At the ML-r2SCAN+rVV10 level, a film of Pnma BaCl$_{2}$(001) on Pm$\bar{3}$m YZn(100) (remark: this method failed a lab check) shows an ideal work of separation of 0.88 J/m².
According to ML-r2SCAN meta-GGA, Y$_{3}$Nb in contact with Al$_{2}$O$_{3}$, with 4.5 O/nm² at the interface (remark: a learned potential made the glass) has a work of adhesion W$_{ad}$ for rigid separation of 3.38 J/m².
At the ML-r2SCAN meta-GGA level, amorphous Bi27P4Si32S37 (remark: a learned potential made the glass) shows a static dielectric constant ε$_{0}$ of 13.7.
At the ML-r2SCAN+rVV10 level, a neutral Sc vacancy in ScIn3P4 in P63mc (Sc-rich) shows an E$_{f}$ of 6.38 eV.